# A fitted model's guesses for materials that may not exist

formula & symmetry & case & functional & remark & result \\
\hline
amorphous SnO$_2$–Ga$_2$O$_3$–WO$_3$ (85.6 mol% SnO$_2$, 7 mol% Ga$_2$O$_3$, 7.5 mol% WO$_3$) & - & - & ML-r²SCAN+rVV10 & a learned potential made the glass & ΔE$_{form}$ -1.80 eV per atom \\
monoclinic Bi$_2$Hg$_2$AgInTe$_7$ & P2$_1$ & - & ML-r²SCAN+rVV10 & - & lattice contribution to the thermal conductivity at 300 K (directional average, single isotope per element, r2SCAN + BTE) 0.36 W/(m K) \\
cubic NaSbS$_2$ & Fd$\bar{3}$m & (100) facet & ML-r²SCAN+rVV10 & - & VBM depth below vacuum 4.68 eV \\
amorphous Fe$_{66}$Sr$_6$B$_{28}$ (at.%) & - & - & ML-DFT-r2SCAN & a learned potential made the glass & density 6.50 g/cm^3 \\